Calculated results with some random noise added

α-quartz GeO2 (space group P3121), Al on Ge's site next to N on O's site
functional: approximate HSE06
charge-state transition level (-2/-1) referenced to the VBM: 4.74 eV

HfSiO<sub>4</sub> (space group #141), point defect N<sub>O</sub>
functional: approximate HSE06
charge-state transition level (-1/0) referenced to the VBM: 2.69 eV

ordered Hf<sub>0.5</sub>Zr<sub>0.5</sub>O<sub>2</sub> (space group #7), Ti<sub>Hf</sub>-Y<sub>Zr</sub> complex, ordered alloy
functional: approximate HSE06
charge-state transition level (-1/0) referenced to the VBM: 0.52 eV

zircon (ZrSiO<sub>4</sub>), Al<sub>Si</sub>-La<sub>Zr</sub> complex
functional: approximate HSE06
remark: Al_Si–La_Zr(+2) can rearrange into a lower defect; the host may rearrange around Al_Si–La_Zr(+2); the host may rearrange around Al_Si–La_Zr(+1)
charge-state transition level (+1/+2) referenced to the VBM: -0.07 eV

diamond-cubic Ge, V<sub>Ge</sub>-V<sub>Ge</sub> complex
functional: approximate HSE06
charge-state transition level (-3/-2) referenced to the VBM: 0.51 eV

w-AlN, Ca<sub>Al</sub>-Ca<sub>Al</sub> complex
functional: approximate HSE06
charge-state transition level (+1/+2) referenced to the VBM: 0.34 eV

rock-salt MgO, B<sub>Mg</sub>-Na<sub>Mg</sub> complex
functional: approximate HSE06
charge-state transition level (0/+1) referenced to the VBM: 0.78 eV

monoclinic HfO2 (space group P21/c), Sn on Hf's site next to a vacancy of Hf
functional: approximate HSE06
remark: the host may rearrange around Sn_Hf–v_Hf(-2); Sn_Hf–v_Hf(-4) may not be converged; Sn_Hf–v_Hf can rearrange into a lower defect
charge-state transition level (-4/-2) referenced to the VBM: 2.12 eV

α-quartz SiO<sub>2</sub>, Ge<sub>Si</sub>-N<sub>O</sub> complex
functional: approximate HSE06
charge-state transition level (0/+1) referenced to the VBM: 0.83 eV

hexagonal GaN, B<sub>Ga</sub>-V<sub>Ga</sub> complex
functional: approximate HSE06
remark: B_Ga–v_Ga can rearrange into a lower defect
charge-state transition level (-3/-2) referenced to the VBM: 2.23 eV

cubic Y2O3 (space group Ia-3), Ge on Y's site next to a vacancy of O
functional: approximate HSE06
charge-state transition level (-2/-1) referenced to the VBM: 4.52 eV

zinc-blende SiC, Al<sub>Si</sub>-B<sub>C</sub> complex
functional: approximate HSE06
remark: at or just beyond a band edge in HSE06
charge-state transition level (0/+1) referenced to the VBM: 0.18 eV

diamond cubic Si (space group #227), point defect Zn<sub>Si</sub>
functional: approximate HSE06
remark: at or just beyond a band edge in HSE06
charge-state transition level (0/+1) referenced to the VBM: 0.02 eV

sapphire (Al<sub>2</sub>O<sub>3</sub>), C<sub>Al</sub>-V<sub>Al</sub> complex
functional: approximate HSE06
charge-state transition level (+1/+2) referenced to the VBM: 0.88 eV

hexagonal La<sub>2</sub>O<sub>3</sub>, V<sub>La</sub>-V<sub>O</sub> complex
functional: approximate HSE06
charge-state transition level (-2/-1) referenced to the VBM: 4.77 eV

monoclinic ZrO<sub>2</sub> (space group #14), Mg<sub>Zr</sub>-Ti<sub>Zr</sub> complex
functional: approximate HSE06
remark: the host may rearrange around Mg_Zr–Ti_Zr(+2); the host may rearrange around Mg_Zr–Ti_Zr(+1)
charge-state transition level (+1/+2) referenced to the VBM: 0.2 eV

bixbyite In2O3 (space group Ia-3), N on O's site next to Ti on In's site
functional: approximate HSE06
remark: N_O–Ti_In(+5) may not be converged
charge-state transition level (+3/+5) referenced to the VBM: 0.95 eV

wurtzite ZnO (space group #186), Cu<sub>Zn</sub>-V<sub>Zn</sub> complex
functional: approximate HSE06
charge-state transition level (-1/0) referenced to the VBM: 0.77 eV

β-Ga<sub>2</sub>O<sub>3</sub> (space group #12), Be<sub>Ga</sub>-Mg<sub>Ga</sub> complex
functional: approximate HSE06
charge-state transition level (-1/0) referenced to the VBM: 1.6 eV

anatase (TiO<sub>2</sub>), point defect N<sub>O</sub>
functional: approximate HSE06
remark: the host may rearrange around N_O(+7); N_O(+7) may not be converged
charge-state transition level (+5/+7) referenced to the VBM: 0.99 eV

copper oxide Cu<sub>2</sub>O (space group #224), V<sub>O</sub>-V<sub>O</sub> complex
functional: approximate HSE06
charge-state transition level (-1/0) referenced to the VBM: 2.29 eV

InGaZnO4 (space group P2/m), Sn on In's site next to a vacancy of In, an ordered alloy
functional: approximate HSE06
remark: the host may rearrange around Sn_In–v_In(+1)
charge-state transition level (-1/+1) referenced to the VBM: 1.47 eV

hexagonal BN, Be<sub>B</sub>-Be<sub>B</sub> complex
functional: approximate HSE06
charge-state transition level (-2/-1) referenced to the VBM: 1.87 eV

diamond (C), Ge<sub>C</sub>-O<sub>C</sub> complex
functional: approximate HSE06
charge-state transition level (-2/-1) referenced to the VBM: 4.55 eV